Estimates only: a machine-learned model predicted what each named method would give, and no value below is a calculation or measurement. Some random noise has been added.

Modelling substitutional Sb on the Ge site at the interface of Ge(001) with an overlayer of Cr (remark: an idealized interface) with surrogate r2SCAN, one finds that the bulk-to-interface segregation energy is -1.6 eV.
Evaluating the interfacial segregation energy for S at an interstitial site at the interface of Ru on SiGe(001) (remark: an idealized interface) with surrogate r2SCAN gives -3.5 eV.
In the case of one Ta atom in an interstitial position with Al substituting for Sr as its nearest neighbour in SrTiO3 (I4/mcm), the pairing energy (isolated neutral defects minus neutral pair, positive if bound) from surrogate HSE06 is 3.41 eV.
With surrogate HSE06, the neutral-state binding energy for the first-neighbour pair formed by an interstitial Fe atom and a single Ru atom replacing Hf in monoclinic HfO2 is 5.5 eV.
The predicted relaxed work of separation (cost per unit area of detaching the film, with the impurity on the more favourable face) for Pd(111)/MoB(112) (α-MoB structure) with Si impurities at 8.7e14 cm⁻² between film and substrate (remark: this method has passed no lab check, and failed one on pairs that react), using surrogate r2SCAN+rVV10, is 2.4 J/m2.
The relaxed film-substrate work of separation that surrogate r2SCAN assigns to Cu(001) on rock salt-type TiN(001) with 5.0e14 atoms/cm² of Cl where the two meet (remark: not checked against measurements) is about 0.2 J/m².
